Within ML-DD-RSH-CAM, Sn on In's site in Al4Zn2In2S11 in Pm (remark: further charges may be stable) is found to have a (+/0) thermodynamic transition level above the valence band edge of 2.25 eV.

La2Cu2O5 in C2/m was studied in ML-r²SCAN and HSE06, where its low-frequency dielectric constant equals 17.4.